Approximate values: calculated results with some random noise added.

Property: conduction band discontinuity ΔEc (positive if higher in Ge); system: Fd-3m Ge(110) on F-43m GaN(110); approximate r2SCAN+rVV10 with HSE06 band edges value: about 0.62 eV.
As for the (N_i–Ti_Hf) defect complex in monoclinic HfO2 (P21/c, #14) (remark: Ti_Hf–N_i can rearrange into a lower defect), the trap level Et − Ev (+2/+1) with approximate PBE0 comes out at about 2.44 eV.
What does approximate HSE give for the three-dimensional migration energy of vacancy-assisted diffusion of substitutional N on Se sites in zinc blende ZnSe (q = +1)? 2.89 eV.
With the approximate r²SCAN functional, the solute segregation energy ΔE_seg referenced to a bulk-like site in Si for GaP on Si(001) with Bi incorporated on Si sites at the interface (1.69×10¹⁴ per cm²) works out to about 0.1 eV.
Going by approximate HSE, the band offset shift (GaAs − Ge) for O as an interstitial at the interface of GaAs on Ge(001) (1.55×10¹⁴ per cm²) (remark: a nearly equal site gives another shift) should be 0.08 eV.
For the 2D heterostructure Mo0.25W0.75Te2/MoSTe, approximate r2SCAN+rVV10 with HSE06 band edges gives the conduction band discontinuity ΔEc (positive if higher in Mo0.25W0.75Te2) as about -0.84 eV.
We report the approximate r2SCAN (VASP, relaxed, k points: 4) ΦBn shift for P for Si in plane 1 (site 1, with 2 Ge and 2 Si as neighbours) at a contact of amorphous Ti0.33(Si,Ge)0.67 on Si0.5Ge0.5, sample 2 as -0.41 eV.
In the approximate r²SCAN description of Si0.5Ge0.5 on (111) Si with Be substitution for either Ge or Si at the interface (0.65×10¹⁴ per cm²) (remark: the alloy is an ordered stand-in), the segregation energy from bulk Si0.5Ge0.5 is 0.11 eV.
Estimated valence band discontinuity ΔEv (positive if higher in GaS) for the 2D heterostructure GaSe/GaS (remark: this method failed a lab check: barrier for holes) (approximate r2SCAN+rVV10 with HSE06 band edges): 0.02 eV.
Result for Sc on Al's site next to interstitial N in wurtzite AlN (P63mc), approximate r²SCAN level, trap level Et − Ev (+2/+1): 0.0 eV.
